According to ML-r²SCAN+rVV10, orthorhombic VON [Pbca] has a net spin moment of 0.001 μB per atom.

At the ML-r2SCAN meta-GGA level, tetragonal Pd$_{5}$ScGe [P4/mmm] shows a net spin moment of 0.000 μB per atom.

At the ML-r2SCAN meta-GGA level, rhombohedral LaScNaKO$_{4}$ [R3m] shows a net spin moment of 0.000 μB per atom.

At the ML-r2SCAN meta-GGA level, rhombohedral Hg$_{2}$Nb$_{2}$N [R-3m] shows a net spin moment of 0.000 μB per atom.

According to ML-r2SCAN meta-GGA, orthorhombic Dy$_{3}$SiTe$_{2}$ [Immm] (remark: 4f moments left out) has a net spin moment of 0.000 μB per atom.

At the ML-r²SCANh level, trigonal Pt$_{3}$Zn$_{2}$O$_{8}$ [P31c] shows a net spin moment of 0.000 μB per atom.

According to ML-r²SCAN+D4, monoclinic BiPO$_{2}$Se [P2$_{1}$/c] has a net spin moment of 0.000 μB per atom.

According to ML-r2SCAN meta-GGA, hexagonal Co$_{3}$Ac [P6/mmm] has a net spin moment of 0.001 μB per atom.